a-B<sub>21</sub>H<sub>42</sub>Ni<sub>16</sub>Si<sub>21</sub> (ρ = 2.153 g/cm³) was studied in ML-r²SCAN+rVV10 (remark: a learned potential made the glass), where its formation energy equals 0.09 eV/atom.